Machine-learning estimates, not calculations

According to ML-estimated r²SCAN, vacancy-mediated vanadium diffusion on the C sublattice in 4H-SiC [P6_3mc, hexagonal] (q = +1) has a migration barrier of 5.19 eV.